These calculated values have been blurred a little, so none is exact.

Q: What is the approximate HSE06 binding energy of the complex (positive = bound) for neutral defects for Al on Si's site next to Bi on Si's site in diamond cubic Si (Fd-3m)? A: 1.95 eV.
With approximate HSE06, the binding energy of the complex (positive = bound) for neutral defects for a N(C)-B(C) pair in cubic diamond (C) is 5.4 eV.
Here the binding energy of the complex (positive = bound) for neutral defects for a Cl(O)-Be(Ga) pair in β-Ga2O3 is given by approximate HSE06 as 4.47 eV.
With approximate HSE06, the binding energy of the complex (positive = bound) for neutral defects for F on C's site next to P on Si's site in 4H-SiC (P63mc) is about 2.13 eV.
This section concerns a Cu(Ga)-As(Ga) pair in zincblende GaAs (F-43m), whose binding energy of the complex (positive = bound) for neutral defects in approximate HSE06 is about 1.89 eV.
Our approximate HSE06 estimate of the binding energy of the complex (positive = bound) for neutral defects for a Zr(Al)-Zr(Al) pair in corundum (Al2O3) is 1.5 eV.
Note on a H(i)-P(Si) pair in beta-Si3N4 (P63/m): binding energy of the complex (positive = bound) for neutral defects with approximate HSE06 is 4.04 eV.
For Mg on Zn's site next to interstitial Li in wurtzite ZnO (P63mc), the binding energy of the complex (positive = bound) for neutral defects at the approximate HSE06 level of theory is about -0.31 eV.
For the binding energy of the complex (positive = bound) for neutral defects for Si on Ga's site next to a vacancy of Ga in CuAu-I ordered InGaAs2 (P-4m2, an ordered alloy) (remark: Si_Ga–v_Ga can rearrange into a lower defect; v_Ga can rearrange into a lower defect), the approximate HSE06 value is 0.97 eV.
The approximate HSE06 number for the binding energy of the complex (positive = bound) for neutral defects of a S(O)-Ca(Hf) pair in monoclinic HfO2 (remark: the host may rearrange around Ca_Hf(0)) is about 3.47 eV.
Approximate HSE06 binding energy of the complex (positive = bound) for neutral defects for an Y(Hf)-S(O) pair in monoclinic HfO2 (remark: a level of S_O–Y_Hf may be missing): 1.72 eV.
Within approximate HSE06, the binding energy of the complex (positive = bound) for neutral defects for a Ga(Si)-B(Si) pair in α-quartz SiO2 (remark: the host may rearrange around B_Si–Ga_Si(0)) comes to 1.49 eV.
Note on Si on As's site next to Si on As's site in zinc-blende GaAs (F-43m): binding energy of the complex (positive = bound) for neutral defects with approximate HSE06 is about 0.2 eV.
In the approximate HSE06 description of Nb on W's site next to a vacancy of W in 2H-WSe2 (P63/mmc), the binding energy of the complex (positive = bound) for neutral defects is about 0.46 eV.
Question: For a Na(Mg)-Li(Mg) pair in rocksalt MgO, what is the binding energy of the complex (positive = bound) for neutral defects in approximate HSE06? Answer: 0.4 eV.
For the binding energy of the complex (positive = bound) for neutral defects of B on Al's site next to S on N's site in wurtzite AlN (P63mc), approximate HSE06 yields about 1.1 eV.
